Ga2InIrBr8 in P4/mbm / ML-r2SCAN+rVV10 / electron effective mass along the c axis: 1.21 m₀